These calculated values have been blurred a little, so none is exact.

Here the unrelaxed work of separation for the Pd(100)–single-layer GaTe interface is given by approximate r2SCAN+rVV10 as about 1.74 J/m².
What does approximate r2SCAN+rVV10 give for the unrelaxed work of separation of monolayer MoSe2 on Pb(111)? about 0.24 J/m².
Method: approximate r2SCAN meta-GGA; property: unrelaxed work of separation; structure: a Pb3Fe gate electrode on a-HfO2 (remark: a learned potential made the glass); value: 0.17 J/m².
The short answer is that the approximate r2SCAN meta-GGA unrelaxed work of separation for crystalline TaC on amorphous Al2O3 with 4.5 O/nm² between them (remark: a learned potential made the glass) is about 3.58 J/m².
Entry for largely disordered Ni3Zr on amorphous ZrO2 with 2 O/nm² between them (remark: a learned potential made the glass): approximate r2SCAN meta-GGA unrelaxed work of separation = 3.96 J/m².
In the approximate r2SCAN meta-GGA description of Ti3In on amorphous SiO2 (remark: a learned potential made the glass), the unrelaxed work of separation is about 1.1 J/m².
Within the approximate r2SCAN meta-GGA approximation, the unrelaxed work of separation for an IrMo gate electrode on a-HfSiO4 (remark: a learned potential made the glass) takes the value 1.4 J/m².
Using approximate r2SCAN meta-GGA, we find that the unrelaxed work of separation for a crystalline MoRe gate electrode on a-HfO2, with 2 interfacial O atoms per nm² (remark: a learned potential made the glass) is 3.20 J/m².
Density functional theory with approximate r2SCAN meta-GGA puts the unrelaxed work of separation for a RhTc gate electrode on a-HfO2 (remark: a learned potential made the glass) at 2.1 J/m².
